# Neural-network predictions (not first-principles results)

Q: What does ML-r2SCAN meta-GGA give for Hf2Al2O7 [No. 227]?
A: The minimum lattice thermal conductivity is 1.8 W/(m K).

Q: What does ML-r2SCAN meta-GGA give for Rh7YSi2 [No. 139] (remark: probably metallic, and in good metals electrons carry most of the heat)?
A: The minimum lattice thermal conductivity is 1.0 W/(m K).

Task: estimate the ML-r2SCAN meta-GGA result for Ni9Sc2Ti [No. 123] (remark: probably metallic, and in good metals electrons carry most of the heat).
Answer: minimum lattice thermal conductivity 1.4 W/(m K)

Task: estimate the ML-r2SCAN meta-GGA result for Zn5Cu7Ba [No. 44] (remark: probably metallic, and in good metals electrons carry most of the heat).
Answer: minimum lattice thermal conductivity 0.71 W/(m K)

Task: estimate the ML-r²SCAN+U result for CrNa4O5 [No. 79].
Answer: minimum lattice thermal conductivity 1.3 W/(m K)

Q: What does ML-r²SCAN+U give for BaLa2CoO5 [Immm]?
A: The minimum lattice thermal conductivity is 1.0 W/(m K).

Q: What does ML-r2SCAN meta-GGA give for Cu6HoGe4 [No. 187] (remark: probably metallic, and in good metals electrons carry most of the heat)?
A: The minimum lattice thermal conductivity is 0.81 W/(m K).

Q: What does ML-r2SCAN meta-GGA give for AlCoSi [P63/mmc] (remark: probably metallic, and in good metals electrons carry most of the heat)?
A: The minimum lattice thermal conductivity is 1.6 W/(m K).

Q: What does ML-r2SCAN meta-GGA give for ZrIn2TeSe2 [No. 12]?
A: The minimum lattice thermal conductivity is 0.33 W/(m K).

Q: What does ML-r2SCAN meta-GGA give for TaNaK2O4 [No. 43]?
A: The minimum lattice thermal conductivity is 0.64 W/(m K).

Q: What does ML-r2SCAN meta-GGA give for AlV3C [No. 63] (remark: probably metallic, and in good metals electrons carry most of the heat)?
A: The minimum lattice thermal conductivity is 1.7 W/(m K).

Task: estimate the ML-r2SCAN meta-GGA result for RaNa2Ca3Ag6O8 [P-3m1].
Answer: minimum lattice thermal conductivity 0.72 W/(m K)

Q: What does ML-r²SCAN+rVV10 give for RhFe2Te6 [No. 162] (remark: probably metallic, and in good metals electrons carry most of the heat)?
A: The minimum lattice thermal conductivity is 0.44 W/(m K).

Q: What does ML-r2SCAN meta-GGA give for LaCo2CuZn [P1] (remark: probably metallic, and in good metals electrons carry most of the heat)?
A: The minimum lattice thermal conductivity is 0.69 W/(m K).

Task: estimate the ML-r²SCAN+rVV10 result for C2HN3 [No. 117].
Answer: minimum lattice thermal conductivity 3.1 W/(m K)

Q: What does ML-r2SCAN meta-GGA give for YZrHf2N [No. 63] (remark: probably metallic, and in good metals electrons carry most of the heat)?
A: The minimum lattice thermal conductivity is 0.75 W/(m K).